Estimates, from a fitted model

W3AuCl7 (Pn-3, no. 201) has a room-temperature ML-estimated lattice parameter of 11.68 Å.